Q: What does ML-r2SCAN+rVV10 give for La3AsTe3 (space group No. 161)?
A: The longitudinal sound speed is 3.84 km/s.